Machine-learning estimates, not calculations

Formula, System, Method, Result
4H-SiC, nearest-neighbour configuration of B on the C sublattice and interstitial N, surrogate HSE06, fixed-charge binding energy (q = +2) 3.44 eV
zinc-blende GaAs, Fe on Ga's site next to In on Ga's site, surrogate HSE06, energy released by the reaction Fe_Ga(0) + In_Ga(0) → Fe_Ga–In_Ga(0) 0.04 eV